Neural-network predictions for known or invented materials:

When Rb2LiCaF5 (space group Cmc21) is calculated with ML-r2SCAN+rVV10, the m<sub>h</sub>* is 16 m_e.